# ML estimates

ML-r2SCANh predicts that Cd4Al6O13 in Iba2 has a predicted bandgap of 3.2 eV.
ML-r2SCAN+rVV10 predicts that bilayer GeO (remark: this method failed a lab check) has a work of separation W_sep of 0.44 J m⁻².
ML-r2SCAN gives a (111)-oriented PtNi2Fe3 surface in P4/mmm a surface energy γ of 2.3 J m⁻².
ML-HSE06 gives Li in an interstitial position in carborundum in R3m (remark: further charges may be stable) a (+/0) defect level above the top of the valence band of 2.8 eV.